Machine-learning estimates, not calculations

Crystal; Symmetry; Case; Method; Remark; Result
rhombohedral LaAlO3; R-3c; Si on Al's site next to Ta on La's site; estimated HSE; -; binding energy (positive if they attract) (Si_Al(+1) + Ta_La(+1) → Si_Al–Ta_La(+2)) 0 eV
boron nitride (BN); P63/mmc; interstitial lanthanum diffusion, hexagonal, charge state +3; ML-HSE; -; migration barrier 0.81 eV
wurtzite beryllium oxide; -; pair made of a fluorine-on-oxygen substitution and interstitial nickel; estimated HSE; shallow levels aren't counted; transition level above valence band (+1/-1) 7.03 eV
silicon (Si); -; pair made of palladium at a substitutional site and palladium at a substitutional site; estimated HSE; shallow levels aren't counted; transition level above valence band (+1/0) 0.27 eV
zirconia (ZrO2); P21/c; interstitial gold diffusion, monoclinic, charge state +1; ML-HSE; -; migration barrier 2.27 eV
cubic boron arsenide; -; pair made of a germanium-on-boron substitution and a potassium-on-boron substitution; ML-predicted HSE; -; binding energy (positive if they attract) (Fermi level at the valence band's top) 0.21 eV
silicon carbide (SiC); F-43m; diffusion of carbon-site fluorine via carbon vacancies, 3C, charge state -1; estimated HSE; -; migration barrier 4.04 eV
titanium dioxide (TiO2); P42/mnm; diffusion of oxygen-site gallium via oxygen vacancies, rutile, charge state +1; surrogate HSE; -; migration barrier 2.03 eV
alpha-tin monoxide; -; pair made of a tungsten-on-tin substitution and a zinc-on-tin substitution; estimated HSE; -; binding energy (positive if they attract) (W_Sn(+2) + Zn_Sn(-2) → W_Sn–Zn_Sn(0)) 1.16 eV
zircon-type hafnium silicate; -; pair made of a cadmium-on-silicon substitution and a sulfur-on-oxygen substitution; ML-predicted HSE; -; binding energy (positive if they attract) (Fermi level at mid-gap) 0.55 eV
gallium arsenide (GaAs); -; pair made of a phosphorus-on-gallium substitution and an antimony-on-gallium substitution; ML-HSE; shallow levels aren't counted; transition level above valence band (+2/+1) 1.26 eV
gallium nitride (GaN); -; pair made of a carbon-on-gallium substitution and interstitial vanadium; ML-predicted HSE; -; binding energy (positive if they attract) (C_Ga(+1) + vanadium_i(+2) → C_Ga–vanadium_i(+3)) 0.86 eV
diamond-cubic Ge; Fd-3m; Sb on Ge's site next to interstitial Na; ML-HSE; -; binding energy (positive if they attract) (Sb_Ge(+1) + Na_i(+1) → Sb_Ge–Na_i(+2)) -0.29 eV
alpha-alumina; R-3c; pair made of a beryllium-on-aluminum substitution and a lithium-on-aluminum substitution; ML-HSE; -; binding energy (positive if they attract) (Be_Al(+1) + Li_Al(0) → Be_Al–Li_Al(+1)) 0.98 eV
monoclinic gallium oxide; -; pair made of a silicon-on-oxygen substitution and interstitial vanadium; ML-estimated HSE; shallow levels aren't counted; transition level above valence band (+2/+1) 2.38 eV
zincblende SiGe; F-43m; pair made of a nitrogen-on-germanium substitution and a phosphorus-on-germanium substitution, an ordered alloy; ML-HSE; -; binding energy (positive if they attract) (between neutral defects) 0.98 eV
HZO (HfZrO4); Pc; pair made of a magnesium-on-zirconium substitution and interstitial sodium, an ordered alloy; estimated HSE; -; binding energy (positive if they attract) (between neutral defects) 4.91 eV
tin dioxide (SnO2); P42/mnm; interstitial hydrogen diffusion, rutile, charge state -1; ML-predicted HSE; -; migration barrier 0.8 eV
zinc oxide (ZnO); -; pair made of a sodium-on-zinc substitution and a tantalum-on-zinc substitution; ML-estimated HSE; shallow levels aren't counted; transition level above valence band (+2/+1) 2.17 eV
monoclinic hafnium oxide; -; pair made of a beryllium-on-hafnium substitution and a silicon-on-hafnium substitution; surrogate HSE; -; binding energy (positive if they attract) (Be_Hf(+1) + Si_Hf(0) → Be_Hf–Si_Hf(+1)) 1.32 eV
aluminum nitride (AlN); -; pair made of an oxygen-on-nitrogen substitution and interstitial vanadium; ML-HSE; shallow levels aren't counted; transition level above valence band (+1/0) 4.33 eV
yttrium fluoride (YF3); Pnma; interstitial arsenic diffusion, orthorhombic, charge state +3; ML-predicted r²SCAN; -; migration barrier 1.7 eV
zinc selenide (ZnSe); -; pair made of a scandium-on-zinc substitution and a silicon-on-zinc substitution; ML-estimated HSE; shallow levels aren't counted; transition level above valence band (+3/+1) 1.6 eV
α-quartz GeO2; P3121; Al on Ge's site next to Si on O's site; ML-predicted HSE; -; binding energy (positive if they attract) (Fermi level at the host's own trapped hole's level) 4.61 eV